Surrogate-model predictions

monoclinic HfO2 (P21/c), Ni_i interstitial beside an extra, interstitial H atom by surrogate HSE06 (remark: shallow levels aren't counted) → transition level above valence band (+2/+1) 2.87 eV